These calculated values have been blurred a little, so none is exact.

Approximate DFT-r2SCAN solute-vacancy binding energy (positive if they attract) for Cu migration by the vacancy mechanism in Au (Fm-3m, fcc, on Au's site, paired with a vacancy of Au): 0.0 eV.
The solute-vacancy binding energy (positive if they attract) that approximate DFT-r2SCAN assigns to diffusion of Ru-site Si via Ru vacancies in hcp Ru (#194) is 0.35 eV.
Note that the approximate DFT-r2SCAN solute-vacancy binding energy (positive if they attract) for diffusion of Ru-site Ti via Ru vacancies in hcp Ru (#194) is 0.13 eV.
For reference, the approximate DFT-r2SCAN solute-vacancy binding energy (positive if they attract) for diffusion of Nb-site W via Nb vacancies in bcc Nb (#229) is 0.15 eV.
The solute-vacancy binding energy (positive if they attract) that approximate DFT-r2SCAN assigns to diffusion of Pt-site Mg via Pt vacancies in fcc Pt (#225) is -0.09 eV.
When diffusion of Ni-site Au via Ni vacancies in fcc Ni (#225) is treated with approximate DFT-r2SCAN, the solute-vacancy binding energy (positive if they attract) is 0.24 eV.
Our approximate DFT-r2SCAN estimate of the solute-vacancy binding energy (positive if they attract) for diffusion of Ag-site Al via Ag vacancies in fcc Ag (#225) is 0.13 eV.
The entry for diffusion of Mo-site Ga via Mo vacancies in bcc Mo (#229) records the approximate DFT-r2SCAN solute-vacancy binding energy (positive if they attract) as about 0.35 eV.
Note that the approximate DFT-r2SCAN solute-vacancy binding energy (positive if they attract) for diffusion of Ag-site Ga via Ag vacancies in fcc Ag (#225) is about 0.04 eV.
As for diffusion of Pt-site Co via Pt vacancies in fcc Pt (#225) (remark: In r2SCAN the guest polarises the host, so that the supercell has 24 Bohr magnetons at the lowest form, and 20 at the saddle; The program warned of saddle_point at the lowest form or on the highest hop, so an electronic state may not be the lowest), the solute-vacancy binding energy (positive if they attract) with approximate DFT-r2SCAN comes out at about 0.02 eV.
If approximate DFT-r2SCAN is used for Au migration by the vacancy mechanism in Nb (Im-3m, bcc, on Nb's site, paired with a vacancy of Nb), the resulting solute-vacancy binding energy (positive if they attract) is about 0.28 eV.
Approximate DFT-r2SCAN predicts the solute-vacancy binding energy (positive if they attract) for diffusion of Nb-site Pd via Nb vacancies in bcc Nb (#229) to be 0.2 eV.
Question: For diffusion of Ta-site Pd via Ta vacancies in bcc Ta (#229), what is the solute-vacancy binding energy (positive if they attract) in approximate DFT-r2SCAN? Answer: about 0.26 eV.
For a system consisting of diffusion of Ir-site Mn via Ir vacancies in fcc Ir (#225), the approximate DFT-r2SCAN solute-vacancy binding energy (positive if they attract) is -0.1 eV.
